ML-PBE0 predicts that SrLu2S4 (space group Cmcm, No. 63) has an electronic permittivity of 5.26.

ML-r2SCAN with HSE06 band edges gives the CaGe/3C-SiC(100) metal-semiconductor junction (remark: this method failed a lab check) an electron barrier of 0.40 eV.